Estimates, from a fitted model

# ML-estimated band-gap energy [eV]
Na2In2SnSe6 = 2.2
BiCr2.97Co0.03B4O12 = 2.9
Cs3Mn3FeI6Br5 = 2.9
GePtS4 = 1.6
Bi2Se0.96Te0.04I2O11 = 3.6
PrAsI4S = 2.0
SrEu2PdO5 = 2.0
La8Sb2S14.92Se0.08 = 2.2
Sb2SeCl2O11 = 4.0
Zn0.84Mn0.16Te = 2.3
Mn0.2InCd0.8SbTe = 0.79
Eu0.64Cd0.36Se = 2.0
Na0.485Ag0.015GePb1.75S4 = 2.0
CsDyHg0.03Te3Zn0.97 = 1.8
KH3Se2S6 = 2.6
Sn5S6 (#166) = 1.0